Fm-3m Li2Te(111) on P63mc CdSe(10-10)
functional: ML-r²SCAN+rVV10 with HSE06 band edges
conduction offset (film less substrate): 1.7 eV

Zn2GeTeP2S7 in P21
functional: ML-r²SCAN+rVV10 and r²SCAN
size of hydrostatic d: 4.3 pC/N

monoclinic Zn2Be4SeS5 in Cm, #8
functional: ML-r²SCAN+rVV10 and r²SCAN
strongest infrared line's intensity: 1067 km/mol

R-3m MgB9N(0001) on Pnma GeSe(100)
functional: ML-r²SCAN+rVV10 with HSE06 band edges
conduction offset (film less substrate): 0.5 eV